monolayer GaTe on Zn(10-10) | ML-r²SCAN+rVV10 | energy per unit area to separate the interface into unrelaxed slabs: 0.32 J/m²
VS2–single-layer MoSe2 interface | ML-r²SCAN+rVV10 | energy per unit area to separate the interface into unrelaxed slabs: 0.35 J/m²
Fe(110)–single-layer ZrSe2 interface | ML-r²SCAN+rVV10 | energy per unit area to separate the interface into unrelaxed slabs: 1.62 J/m²
Ir(100)–single-layer HfS2 interface | ML-r²SCAN+rVV10 | energy per unit area to separate the interface into unrelaxed slabs: 2.03 J/m²